Machine-learning estimates for materials that may not exist (not simulated directly):

Pmn21 Cu3PSe4(010) on Pmn21 Cu2MgSiSe4(110) | ML-r²SCAN+rVV10 with HSE06 band edges | VBO (Cu3PSe4 − Cu2MgSiSe4): 0.3 eV
KNaLa2Th5Sb8 [P-3m1] | ML-r²SCAN+rVV10 | predicted energy gap: 0.0 eV
GaTiTe [P4/nmm], (001) surface | ML-RPBE | ΔE_ads(CO) at the RPBE level: -0.2 eV
CsSnSe3 [P-1], substitutional P impurity at the Se site (P(Se)) | ML-HSE06 (remark: further charges may be stable) | transition level ε(0/-1) measured from the VBM: 1.4 eV
Si0.45Mg0.27Y0.15Al0.13Ox glass | ML-HSE06 (remark: a learned potential made the glass) | predicted gap with tail states: 5.6 eV
Sr2PdAu3 (010) [Pmm2] | ML-r²SCAN | specific surface energy: 0.8 J/m2
Zr2BAs [P2_1/m] | ML-r²SCAN | bulk modulus B: 154 GPa
Ni2Rh (114) [I4/mmm] | ML-RPBE | ΔE_H (RPBE): -0.4 eV
Re2P on H-terminated diamond(110) | ML-r²SCAN with HSE06 band edges (remark: this method failed a lab check) | Schottky barrier height for electrons: 4.9 eV
In2MnCrI6 [I4/mmm] | ML-r²SCAN+U | average electron effective mass: 1.1 m_0
strontium orthophosphate (Sr3(PO4)2) [R-3m] | ML-G0W0 with spin-orbit coupling | predicted energy gap: 8.9 eV
HgV2O2F8 [P-1] | ML-r²SCAN and r²SCAN+rVV10 | clamped-ion dielectric permittivity ε(∞): 2.9
F-43m DyNiSb(110) on P42/mnm MgF2(100) | ML-r²SCAN+rVV10 with HSE06 band edges (remark: 4f levels left out) | VBO (DyNiSb − MgF2): 7.0 eV
C3H4B4 [P-1] | ML-r²SCAN+rVV10 | effective mass of holes: 5 m_0
AgCuCa2O7 [Imma] | ML-r²SCAN | formation energy from the elements: -1.3 eV/atom
Ir2PdTe3 [P6_3/mmc] | ML-r²SCAN | bulk resistivity at room temperature: 44 μΩ·cm
Bi2GeS4 [R-3m], neutral S-site vacancy (V(S)), S-rich | ML-r²SCAN | ΔEf: 1.6 eV
Sr5As10Ir6Pt4 [P-1] | ML-r²SCAN+rVV10 | shear modulus: 41 GPa
indium(III) antimonide (InSb) [Pmma], Sb_In–In_Sb double antisite, charge: 0 | ML-r²SCAN | total energy change on exchanging the positions of two nearby atoms: 1.5 eV
Ge0.36S0.36Te0.28 glass | ML-r²SCAN (remark: a learned potential made the glass) | static relative permittivity: 14
largely disordered Al3Hf on an amorphous HfSiO4 substrate | ML-r²SCAN (remark: a learned potential made the glass; this method failed a lab check) | metal gate effective work function: 3.9 eV
Na2Hg3S4 [Pbca] | ML-r²SCAN | static dielectric constant: 15
NaTa0.25Sb0.75O3/LaSc0.25Y0.75O3 heterojunction (substrate: SrZr0.75Hf0.25O3(001)) | an ML model of a dielectric-dependent hybrid with spin–orbit coupling (remark: this method failed a lab check) | CBO (LaSc0.25Y0.75O3 − NaTa0.25Sb0.75O3): 3.7 eV
NaSbO3/LaAl0.25Sc0.75O3 heterojunction (substrate: LSAT(001)) | an ML model of a dielectric-dependent hybrid with spin–orbit coupling (remark: this method failed a lab check) | VBO (NaSbO3 − LaAl0.25Sc0.75O3): -1.0 eV